- monoclinic As2CuO12Rb2V2 (P2_1/c, No. 14): ML-r²SCAN (remark: without LO-TO splitting) highest zone-center phonon 1021 cm-1